Within ML-r²SCAN, V3Zr on amorphous Al2O3 (remark: a learned potential made the glass) is found to have a unrelaxed work of separation of 3.44 J/m².

the cadmium telluride (110) (F-43m)/carbon (100) (Fd-3m) interface was studied in ML-r2SCAN+rVV10 with HSE06 band edges, where its valence offset (film less substrate) equals 0.18 eV.

Within ML-HSE06 + SOC, the In<sub>0.3125</sub>Ga<sub>0.6875</sub>As<sub>0.1875</sub>Sb<sub>0.8125</sub>/AlSb<sub>0.6875</sub>As<sub>0.3125</sub> interface, pseudomorphic on AlSb(001) (remark: this method failed a lab check) is found to have an electron barrier from the first layer into the second of 0.59 eV.

the Bi<sub>0.5</sub>La<sub>0.5</sub>YO<sub>3</sub>/barium stannate interface, pseudomorphic on PrScO<sub>3</sub>(001) was studied in an ML model of a dielectric-dependent hybrid + SOC (remark: this method failed a lab check), where its hole barrier from the first layer into the second equals 1.73 eV.